GaP/Si0.09375Ge0.90625 heterojunction, coherently strained to (110)-oriented GaAs; ML-HSE06+SOC (remark: this method failed a lab check); valence band step from Si0.09375Ge0.90625 to GaP: -0.85 eV
AgLiMgGeSe4 (I-4, #82); ML-r2SCAN; directionally averaged lattice thermal conductivity κ_l at room temperature for a monoisotopic composition (Peierls–Boltzmann equation, r2SCAN): 1.73 W/m-K